formula; functional; remark; electron barrier from the first layer into the second [eV]
GaAs1−xSbx (x = 0.5)–HgxZn1−xTe (x = 0.625) heterointerface, (001) orientation, at the in-plane lattice constant of MgS0.1875Te0.8125; ML-HSE06 with spin–orbit coupling; this method failed a lab check; 0.08
GaAs/Al0.1875Ga0.8125As on InP(001); ML-HSE06 with spin–orbit coupling; this method failed a lab check; 0.14
AlN–MgxZn1−xO (x = 0.125) heterointerface, (0001) orientation, at the in-plane lattice constant of GaN; ML-HSE06 with spin–orbit coupling; this method failed a lab check; -1.54
ZnSe–AlAs heterointerface, (001) orientation, at the in-plane lattice constant of GaAs; ML-HSE06 with spin–orbit coupling; this method failed a lab check; 0.13
AlxGa1−xSb (x = 0.125)–CdS heterointerface, (110) orientation, at the in-plane lattice constant of InP; ML-HSE06 with spin–orbit coupling; this method failed a lab check; -0.69
ZnTe–GaAs heterointerface, (001) orientation, at the in-plane lattice constant of GaAs0.4375Sb0.5625; ML-HSE06 with spin–orbit coupling; this method failed a lab check; -1.17
Zn0.1875Mg0.8125Se/Al0.125Ga0.875As0.25Sb0.75 on GaAs0.1875Sb0.8125(001); ML-HSE06 with spin–orbit coupling; this method failed a lab check; -0.24
GaAs0.5625P0.3125Sb0.125/ZnS0.6875Te0.3125 on GaAs(001); ML-HSE06 with spin–orbit coupling; this method failed a lab check; 0.06
In0.625Ga0.375As/Zn0.5625Cd0.25Mg0.1875Se on InP(001); ML-HSE06 with spin–orbit coupling; this method failed a lab check; 0.57
InxAl1−xP (x = 0.6875)–AlAs1−xSbx (x = 0.375) heterointerface, (001) orientation, at the in-plane lattice constant of GaAs; ML-HSE06 with spin–orbit coupling; this method failed a lab check; -0.19
In0.125Al0.4375Ga0.4375N–In0.0625Al0.25Ga0.6875N heterointerface, (0001) orientation, at the in-plane lattice constant of ZnO; ML-HSE06 with spin–orbit coupling; this method failed a lab check; -0.03
ZnS0.625Se0.125Te0.25–InxGa1−xP (x = 0.3125) heterointerface, (110) orientation, at the in-plane lattice constant of GaAs; ML-HSE06 with spin–orbit coupling; this method failed a lab check; 0.10
In0.9375Ga0.0625As0.3125P0.6875–Al0.75Ga0.25As0.3125Sb0.6875 heterointerface, (001) orientation, at the in-plane lattice constant of InAs; ML-HSE06 with spin–orbit coupling; this method failed a lab check; 0.94
In0.75Al0.1875Ga0.0625As–In0.125Al0.75Ga0.125As0.6875Sb0.3125 heterointerface, (110) orientation, at the in-plane lattice constant of InAs; ML-HSE06 with spin–orbit coupling; this method failed a lab check; 0.75
InxGa1−xAs (x = 0.3125)–In0.125Al0.6875Ga0.1875As0.625Sb0.375 heterointerface, (001) orientation, at the in-plane lattice constant of AlAs; ML-HSE06 with spin–orbit coupling; this method failed a lab check; 0.51
InAs–In0.4375Al0.5625As0.125Sb0.875 heterointerface, (110) orientation, at the in-plane lattice constant of In0.125Al0.875Sb; ML-HSE06 with spin–orbit coupling; this method failed a lab check; 1.35
In0.125Al0.5625Ga0.3125As–AlAs1−xSbx (x = 0.625) heterointerface, (001) orientation, at the in-plane lattice constant of InP; ML-HSE06 with spin–orbit coupling; this method failed a lab check; 0.23
GaAs1−xPx (x = 0.0625)–AlAs heterointerface, (110) orientation, at the in-plane lattice constant of ZnSe; ML-HSE06 with spin–orbit coupling; this method failed a lab check; 0.02
GaSb/In0.375Al0.625As0.5Sb0.5 on InP(110); ML-HSE06 with spin–orbit coupling; this method failed a lab check; 0.07
InxAl1−xP (x = 0.5)–Si1−xGex (x = 0.90625) heterointerface, (001) orientation, at the in-plane lattice constant of Al0.375Ga0.625As; ML-HSE06 with spin–orbit coupling; this method failed a lab check; -0.10
InxGa1−xAs (x = 0.875)–AlxGa1−xAs (x = 0.5625) heterointerface, (001) orientation, at the in-plane lattice constant of InP; ML-HSE06 with spin–orbit coupling; this method failed a lab check; 0.90
Ge1−xSnx (x = 0.125)–Al0.25Ga0.75P0.6875Sb0.3125 heterointerface, (110) orientation, at the in-plane lattice constant of GaAs; ML-HSE06 with spin–orbit coupling; this method failed a lab check; 0.44
In0.1875Ga0.8125As0.375P0.625–InxAl1−xAs (x = 0.25) heterointerface, (001) orientation, at the in-plane lattice constant of GaAs0.625Sb0.375; ML-HSE06 with spin–orbit coupling; this method failed a lab check; 0.35
In0.3125Ga0.6875As0.3125Sb0.6875–In0.5Al0.1875Ga0.3125As0.5Sb0.5 heterointerface, (001) orientation, at the in-plane lattice constant of GaSb; ML-HSE06 with spin–orbit coupling; this method failed a lab check; 0.07